Source of all values: a machine-learned model estimating the named method's output, not calculations or measurements. Some random noise has been added.

Next is the defect in Ge made by adding Na at an interstitial site to a vacant site bordered by four Sb in substitutional positions, where ML-estimated HSE06 puts the interstitial binding energy (relative to the existing neutral cluster and a distant neutral interstitial, positive if bound) at 0.9 eV.
ML-estimated HSE06 puts the binding energy (neutral defects, positive if bound) for substitutional Cd on the Si site complexed with a F interstitial in zinc blende Si<sub>0.5</sub>Ge<sub>0.5</sub> (F-43m, an ordered alloy) at about 0.76 eV.
Applied to the CuAu(101)/Li₃PO₄(110) junction incorporating Cl at a coverage of 0.42 ML (remark: not checked against measurements), ML-estimated r2SCAN gives the relaxed adhesion energy (work per area to split the interface, minimized over which surface keeps the impurity) as 0.09 J/m^2.
Evaluating the binding energy of the complex (positive means attraction) for neutral pair from neutral constituents for Co_i-Sr_Al in corundum (aluminium oxide) with ML-estimated HSE06 gives about 6.8 eV.
If you need the binding energy of the complex for neutral pair from neutral constituents (energy released on pairing) for Mg on Hf's site next to Na on Hf's site in HfO2 (Pca21), ML-estimated HSE06 gives 0.2 eV.
The short answer is that the ML-estimated r2SCAN minimum segregation energy (interface minus semiconductor interior, at the most favourable site) for the Zn interstitial at the buried interface of Y₃Ge₅-covered Si(111) (remark: an idealized interface) is -0.8 eV.
The table lists the ML-estimated r²SCAN+rVV10 relaxed separation work for Nb(110)/Ti-terminated Ti₅Si₃(0001) with H at an areal density of 5.6 nm^-2 between film and substrate (remark: this method has passed no lab check, and failed one on pairs that react) as 3.2 J/m^2.
Note that the ML-estimated r2SCAN relaxed separation energy per unit area for the Nb(110)/polar orthorhombic hafnia-type ZrO₂(210) interface after the addition of H impurities at 2.6e14 cm⁻² (remark: not checked against measurements) is 1.42 J/m^2.
Question: For the Os(0001)-on-ε-TaN-type TaN(101̄1) interface carrying O impurities at 8.1e14 cm⁻² (remark: this method has passed no lab check, and failed one on pairs that react), what is the work of separation (relaxed, with the impurity staying on whichever surface gives the lower energy) in ML-estimated r²SCAN+rVV10? Answer: 1.5 J/m^2.
Q: What is the ML-estimated HSE06 E_bind (positive if bound) for neutral pair from neutral constituents for the Co_i-Ba_Si associate in zincblende GeSi (an ordered alloy)? A: about 2.51 eV.
The ML-estimated HSE06 E_bind (neutral pair from neutral constituents, isolated defects minus complex) for a complex of a B-site vacancy and Ti incorporated on the B sublattice in h-boron nitride (#194) is 6.1 eV.
For the Cu(001)/N-terminated tungsten carbide-type TaN(101̄2) boundary decorated with 1/2 ML of H (remark: this method has passed no lab check, and failed one on pairs that react), we find the ML-estimated r²SCAN+rVV10 work of separation (relaxed separated slabs minus the joined interface, per unit area, with the impurity on its preferred side) to be 1.53 J/m^2.
ML-estimated r2SCAN | the Nb₃Rh/Si(001) interface with Ru at an interstitial site (remark: an idealized interface) | interfacial dopant segregation energy | -2.4 eV
For a system consisting of the complex formed by bismuth incorporated on the carbon sublattice and fluorine incorporated on the carbon sublattice in 4H-SiC, the ML-estimated HSE06 pair binding energy (energy cost of separating the pair) for neutral pair from neutral constituents is 2.1 eV.
ML-estimated r2SCAN segregation energy per dopant atom for In substituting for Si at the plane of contact between Os and Si(110) (remark: an idealized interface): -1.1 eV.
